Machine-learning estimates for possibly hypothetical materials:

Calculations on GaP(100) with a Ru2P overlayer with ML-r²SCAN with HSE06 band edges (remark: this method failed a lab check) yield a barrier height Φ_Bn of 1.2 eV. Calculations on SiGe(110) with a ScCo overlayer with ML-r²SCAN with HSE06 band edges (remark: this method failed a lab check) yield a barrier height Φ_Bn of 0.5 eV. With ML-r²SCAN with HSE06 band edges, we obtain for Au2Ga on Ge(111) (remark: this method failed a lab check) a barrier height Φ_Bn of 0.7 eV. Calculations on AlP(110) with an Yb overlayer with ML-r²SCAN with HSE06 band edges (remark: this method failed a lab check) yield a barrier height Φ_Bn of 0.4 eV. Calculations on AlN(000-1) with a BaSi6 overlayer with ML-r²SCAN with HSE06 band edges (remark: this method failed a lab check) yield a barrier height Φ_Bn of 1.9 eV. Calculations on 6H-SiC(0001) with a NiBi2 overlayer with ML-r²SCAN with HSE06 band edges (remark: this method failed a lab check) yield a barrier height Φ_Bn of 1.1 eV. Calculations on TaNi2 on β-Ga2O3(100) with ML-r²SCAN with HSE06 band edges (remark: this method failed a lab check) yield a barrier height Φ_Bn of 0.4 eV. Calculations on Zr3In on c-BN(001) with ML-r²SCAN with HSE06 band edges (remark: this method failed a lab check) yield a barrier height Φ_Bn of 3.1 eV. Calculations on Mg on β-Ga2O3(010) with ML-r²SCAN with HSE06 band edges (remark: this method failed a lab check) yield a barrier height Φ_Bn of 0.1 eV. Calculations on AlN(000-1) with an Au5Sn overlayer with ML-r²SCAN with HSE06 band edges (remark: this method failed a lab check) yield a barrier height Φ_Bn of 3.4 eV. With ML-r²SCAN with HSE06 band edges, we obtain for diamond(111) with a PtSb overlayer (remark: this method failed a lab check) a barrier height Φ_Bn of 4.2 eV. Calculations on GaAs(100) with a Ni2In overlayer with ML-r²SCAN with HSE06 band edges (remark: this method failed a lab check) yield a barrier height Φ_Bn of 0.7 eV. Calculations on ZnO(0001) with a V2C overlayer with ML-r²SCAN with HSE06 band edges (remark: this method failed a lab check) yield a barrier height Φ_Bn of -0.5 eV. With ML-r²SCAN with HSE06 band edges, we obtain for ZrB12 on AlP(001) (remark: this method failed a lab check) a barrier height Φ_Bn of 0.4 eV. Calculations on β-Ga2O3(001) with a Ti2Ga overlayer with ML-r²SCAN with HSE06 band edges (remark: this method failed a lab check) yield a barrier height Φ_Bn of 0.0 eV. Calculations on HfRh on In2AsP(110) with ML-r²SCAN with HSE06 band edges (remark: this method failed a lab check) yield a barrier height Φ_Bn of -0.1 eV. Calculations on SiGe(100) with an Y2C overlayer with ML-r²SCAN with HSE06 band edges (remark: this method failed a lab check) yield a barrier height Φ_Bn of 0.3 eV. Calculations on LaZn5 on AlN(0001) with ML-r²SCAN with HSE06 band edges (remark: this method failed a lab check) yield a barrier height Φ_Bn of 2.2 eV. With ML-r²SCAN with HSE06 band edges, we obtain for GaP(100) with a TiSb2 overlayer (remark: this method failed a lab check) a barrier height Φ_Bn of 1.1 eV. With ML-r²SCAN with HSE06 band edges, we obtain for β-Ga2O3(100) with a Ti3Rh5 overlayer (remark: this method failed a lab check) a barrier height Φ_Bn of 0.4 eV. Calculations on SiGe(110) with a Hf2Ni overlayer with ML-r²SCAN with HSE06 band edges (remark: this method failed a lab check) yield a barrier height Φ_Bn of 0.6 eV. Calculations on YTe on Ge(110) with ML-r²SCAN with HSE06 band edges (remark: this method failed a lab check) yield a barrier height Φ_Bn of 0.6 eV. Calculations on LaB6 on AlGaN2(10-10) with ML-r²SCAN with HSE06 band edges (remark: this method failed a lab check) yield a barrier height Φ_Bn of 1.6 eV. With ML-r²SCAN with HSE06 band edges, we obtain for α-Ga2O3(11-20) with a V5Si3 overlayer (remark: this method failed a lab check) a barrier height Φ_Bn of 0.4 eV. Calculations on InAlAs2(001) with a TiIr3 overlayer with ML-r²SCAN with HSE06 band edges (remark: this method failed a lab check) yield a barrier height Φ_Bn of 0.6 eV. With ML-r²SCAN with HSE06 band edges, we obtain for 6H-SiC(000-1) with an YAu overlayer (remark: this method failed a lab check) a barrier height Φ_Bn of 1.6 eV. With ML-r²SCAN with HSE06 band edges, we obtain for Co2Si on In2AsP(110) (remark: this method failed a lab check) a barrier height Φ_Bn of -0.2 eV. With ML-r²SCAN with HSE06 band edges, we obtain for GaSb(100) with a ScPd3 overlayer (remark: this method failed a lab check) a barrier height Φ_Bn of 0.3 eV. With ML-r²SCAN with HSE06 band edges, we obtain for BP(110) with a Sc3In overlayer (remark: this method failed a lab check) a barrier height Φ_Bn of 1.2 eV. Calculations on F-terminated diamond(111) with a HfRh3 overlayer with ML-r²SCAN with HSE06 band edges (remark: this method failed a lab check) yield a barrier height Φ_Bn of 0.7 eV. Calculations on InGaP2(110) with a Eu overlayer with ML-r²SCAN with HSE06 band edges (remark: this method failed a lab check) yield a barrier height Φ_Bn of 0.7 eV. With ML-r²SCAN with HSE06 band edges, we obtain for BeTe(001) with a PtZn overlayer (remark: this method failed a lab check) a barrier height Φ_Bn of 1.8 eV.